compound & space group & case & theory & remark & result \\
\hline
LiAlF$_4$ & P2$_1$/c & missing Li atom (v$_\text{Li}$) & ML-r2SCAN+rVV10 with HSE06 band edges & further charges may be stable & transition level above valence band (0/-1) 2.53 eV \\
Ca$_3$InZn & Cmcm & - & ML-r2SCAN & - & bulk modulus 29.5 GPa \\
CuAu$_2$O$_4$ & P2$_1$/c & - & ML-r2SCAN+U & - & shear modulus 39.6 GPa \\
Nb$_3$Ga$_2$ on top of BP (001) & - & - & ML-r2SCAN & - & interface energy 1.47 J/m² \\
amorphous Mg49Lu33B13Si5 oxide & - & - & ML-r2SCAN & a learned potential made the glass & static dielectric constant 11.2 \\
La$_{12}$Ni$_9$Sb$_3$RuPb & Pmmn & - & ML-r2SCAN+rVV10 & - & predicted band gap 0.00 eV \\
Li3TaO4 & C2/c & W on Ta's site & ML-HSE06 & further charges may be stable & transition level above valence band (+1/0) 4.27 eV \\
Y$_3$Ge$_2$Br$_2$F$_{15}$ & Pmmn & - & ML-HSE06 & - & predicted band gap 4.85 eV \\
Y$_3$CoPd & P2$_1$/m & - & ML-r2SCAN & - & predicted band gap 0.00 eV \\
MgMn$_8$O$_9$ & I$\bar{4}$2d & - & ML-r2SCAN & - & shear modulus 31.5 GPa \\
P-31m CaSb2O6(10-12) on P-3m1 AgScSe2(10-10) & - & - & ML-r2SCAN+rVV10 & this method failed a lab check & work of separation 1.09 J/m² \\
Sc$_2$Mg$_2$N$_3$ (31$\bar{1}$) & C2/m & - & ML-RPBE & - & adsorption energy of Cl by RPBE -2.41 eV \\
RbInP2S7 & C2 & - & ML-r2SCAN+rVV10 & - & hole mass 2.05 m_e \\
C$_4$H$_4$Mn$_3$S$_{10}$P$_2$ & P2$_1$/m & - & ML-r2SCAN+U+rVV10 & - & electron effective mass 4.5 m_e \\
W on top of O-terminated diamond (001) & - & - & ML-r2SCAN & - & interface energy -1.44 J/m² \\
Mg2Zn5Ni8Ge5 & R-3m & - & ML-r2SCAN & - & formation energy -0.24 eV/atom \\